Estimates from a network trained on simulations (not calculations).

ML-DFT-r2SCAN gives Ca4Sr3Si2 (C2/m) an estimated energy band gap of 0.00 eV.

ML-r²SCAN+rVV10 predicts that amorphous Ag49Sb18Se33 (remark: a learned potential made the glass) has a Young's modulus of elasticity of 36.0 GPa.